Machine-learned estimates follow: all values approximate what the named method would give, and none is a calculation or measurement. Some random noise has been added.

We consider substitutional selenium at the interface of Si (001) with an overlayer of YCu5 (remark: an idealized interface), for which the estimated DFT-r2SCAN interface segregation energy (lowest-energy interface site minus semiconductor bulk site) is -2.2 eV.
The estimated DFT-r2SCAN result for the segregation energy (energy change on moving the dopant from inside the semiconductor to its most stable interface site) of one oxygen atom in an interstitial position placed at the IrSi (MnP type)-on-Si (110) interface (remark: an idealized interface) is -0.6 eV.
Going by estimated DFT-r2SCAN, the interfacial segregation energy for hydrogen at an interstitial site at the interface that Si (111) forms with Lu (remark: an idealized interface) should be -1.25 eV.
The minimum segregation energy (interface minus semiconductor interior, at the most favourable site) for interstitial carbon placed at the PtGe2 (CaCl2 type)-on-Si (110) interface (remark: an idealized interface), according to estimated DFT-r2SCAN, is about -2.0 eV.
The segregation energy (best interface site versus semiconductor bulk, negative values favour pile-up) that estimated DFT-r2SCAN assigns to an interface between Be and Si (110) containing the antimony-on-Si substitution (remark: an idealized interface) is -0.5 eV.
At the estimated DFT-r2SCAN level, the dopant segregation energy (positive if the dopant prefers the semiconductor interior to every interface site) for an interstitial niobium atom at the interface that Si (001) forms with SixGe1−xO2 (x = 0.9) (remark: an idealized interface; a learned potential made the glass) is -1.1 eV.
Based on estimated DFT-r2SCAN, the dopant segregation energy (positive if the dopant prefers the semiconductor interior to every interface site) for an interstitial sulfur atom where Mg (hcp) meets Si (110) (remark: an idealized interface) is estimated at -3.6 eV.
Entry for the H_i defect placed at the Al0.6Si0.4O1.7-on-Si (001) interface (remark: an idealized interface; a learned potential made the glass): estimated DFT-r2SCAN dopant segregation energy = -0.8 eV.
The estimated DFT-r2SCAN functional places the segregation energy (minimum dopant energy over interface sites minus its energy within the semiconductor) for the Ru (hcp)/Si (111) heterointerface hosting bismuth at a site normally held by Si (remark: an idealized interface) at -0.7 eV.
Estimated DFT-r2SCAN predicts the interfacial dopant segregation energy for Sc2Pt on Si (110) with a single scandium interstitial at the interface (remark: an idealized interface) to be about -1.6 eV.
Our estimated DFT-r2SCAN estimate of the best-site segregation energy (interface minus semiconductor interior) for an interstitial zirconium atom at the buried interface of Ru-covered Ge (110) (remark: an idealized interface) is -2.9 eV.
Estimated DFT-r2SCAN puts the segregation energy (dopant energy at the best interface site minus that inside the semiconductor) for oxygen at an interstitial site at the plane of contact between Ta2Si (CuAl2 type) and SiGe (001) (remark: an idealized interface) at about -1.0 eV.
The short answer is that the estimated DFT-r2SCAN segregation energy (dopant energy at the best interface site minus that inside the semiconductor) for an interface between WGe2 and Si (111) containing a single oxygen interstitial (remark: an idealized interface) is about 0.4 eV.
For the segregation energy (negative when the best interface site is more stable than a site inside the semiconductor) of a single zinc interstitial where alpha-FeSi2 (tetragonal) meets Si (001) (remark: an idealized interface), estimated DFT-r2SCAN yields -2.2 eV.
[estimated DFT-r2SCAN] The interface segregation energy for the nitrogen interstitial at the junction of Ca and SiGe (001) (remark: an idealized interface) is about -3.5 eV.
Using estimated DFT-r2SCAN, we find that the segregation energy (final minus initial energy as the dopant leaves the semiconductor interior for the best interface site) for a single arsenic atom replacing Si at the junction of ScP and Si (001) (remark: an idealized interface) is 0.4 eV.
Note that the estimated DFT-r2SCAN segregation energy (negative when the best interface site is more stable than a site inside the semiconductor) for Mo3Ga on Si (001) with interstitial hafnium at the interface (remark: an idealized interface) is about -2.5 eV.
[estimated DFT-r2SCAN] The dopant segregation energy for the Ti5Si3/Ge (110) heterointerface hosting a single zirconium interstitial (remark: an idealized interface) is about -4.0 eV.
